Estimates for ideal, clean interfaces

Ni₂Ge(001) [Pnma] covered by W₅Si₃(100) [I4/mcm]
functional: ML-estimated r2SCAN+rVV10
interfacial work of separation: 3.62 J m⁻²

YGe(001) [Cmcm] covered by Co₂FeAl(100) [Fm-3m]
functional: ML-estimated r2SCAN+rVV10
interfacial work of separation: 3.03 J m⁻²